Surrogate-model predictions

Q: What does estimated r²SCAN+rVV10 give for a film of cubic PaIr3(100) on cubic indium phosphide (110) (remark: this method failed a lab check: work of separation)?
A: The work of separation (WoS) is 3.38 J/m².

Task: estimate the estimated r²SCAN+rVV10 result for a film of tetragonal titanium aluminide (101) on cubic tin telluride (110) (remark: this method failed a lab check: work of separation).
Answer: work of separation (WoS) 1.42 J/m²

Task: estimate the estimated r²SCAN+rVV10 result for Ni(001) on VC(110) (rock salt structure) (remark: this method has passed no lab check, and failed one on pairs that react).
Answer: interfacial cleavage energy 4.82 J/m²

Task: estimate the estimated r²SCAN+rVV10 result for a film of hexagonal LiPd(0001) on silica(101) [P41212] (remark: this method failed a lab check: work of separation).
Answer: work of separation (WoS) 2.98 J/m²

Task: estimate the estimated r²SCAN+rVV10 result for a film of trigonal thulium oxysulfide (0001) on hexagonal InGaO3(10-12).
Answer: work of separation (WoS) 1.33 J/m²

Task: estimate the estimated r²SCAN+rVV10 result for a film of cubic iron(110) on orthorhombic ruthenium diantimonide (010) (remark: this method failed a lab check: work of separation).
Answer: work of separation (WoS) 2.46 J/m²

Q: What does estimated r²SCAN+rVV10 give for a film of tetragonal indium(101) on tetragonal ruthenium dioxide (100)?
A: The work of separation (WoS) is 1.68 J/m².

Task: estimate the estimated r²SCAN+rVV10 result for a film of orthorhombic strontium bismuth tantalate (100) on cubic zinc sulfide (100).
Answer: work of separation (WoS) 1.49 J/m²

Q: What does estimated r²SCAN+rVV10 give for a film of cubic rubidium calcium fluoride (110) on rhombohedral copper indium oxide (01-12)?
A: The work of separation (WoS) is 1.03 J/m².

Task: estimate the estimated r²SCAN+rVV10 result for I-42d CuInS2(101) on P63/mmc LiNbO2(0001).
Answer: work of separation (WoS) 0.79 J/m²

Q: What does estimated r²SCAN+rVV10 give for a film of tetragonal FeNi(101) on hexagonal molybdenum disulfide (0001) (remark: this method failed a lab check: work of separation)?
A: The work of separation (WoS) is 1.28 J/m².

Task: estimate the estimated r²SCAN+rVV10 result for Cmcm ScGe2(021) on P-4m2 InGaP2(112) [zincblende (110)] (remark: this method failed a lab check: work of separation).
Answer: work of separation (WoS) 1.08 J/m²

Task: estimate the estimated r²SCAN+rVV10 result for a film of cubic thorium monotelluride (110) on hexagonal LaCu2(10-10).
Answer: work of separation (WoS) 2.15 J/m²

Task: estimate the estimated r²SCAN+rVV10 result for a film of hexagonal ThIr5(11-21) on tetragonal pentavanadium trisilicide (101).
Answer: work of separation (WoS) 5.82 J/m²

Task: estimate the estimated r²SCAN+rVV10 result for P4/mmm Sr2Nb5O9(001) on I-42d ZnSnP2(100) (remark: this method failed a lab check: work of separation).
Answer: work of separation (WoS) 1.07 J/m²

Q: What does estimated r²SCAN+rVV10 give for a film of cubic YPd3(111) on cubic cobalt aluminide (100)?
A: The work of separation (WoS) is 3.86 J/m².